Estimates from a network trained on simulations for possibly hypothetical materials.

Calculations on amorphous K76W16Sn8 oxide with ML-r2SCAN+rVV10 (remark: a learned potential made the glass) yield an average cation CN of 5.56.
With ML-r2SCAN shifted to the HSE06 gap, we obtain for monoclinic Zn₄HoO₁₀B₃ in Cm a birefringence Δn at long wavelengths of 0.035.